Predictions of a model fitted to DFT for possibly hypothetical materials (not simulated directly).

[ML-r2SCAN+SOC] Bi2TeSe4 (P21/m): valence spin splitting = 0.00 meV
[ML-r2SCAN+SOC] H16C8Se3SO16 (P21/c, monoclinic): valence spin splitting = 0.00 meV
[ML-r2SCAN+SOC] Y3Ag3ZrSe8 (R-3m, rhombohedral): valence spin splitting = 0.00 meV
[ML-r2SCAN+SOC] IrSi3As3 (P1, triclinic): valence spin splitting = 40.85 meV
[ML-r2SCAN+SOC] Cd(BCl4)I (C2/m, monoclinic): valence spin splitting = 0.00 meV
[ML-r2SCAN+SOC] KMoSbO6 (Ima2): valence spin splitting = 0.00 meV
[ML-r2SCAN+SOC] NaCeAgSe3 (R3m, rhombohedral): valence spin splitting = 0.83 meV
[ML-r2SCAN+SOC] BaPdP2O7 (Pnma, orthorhombic): valence spin splitting = 0.00 meV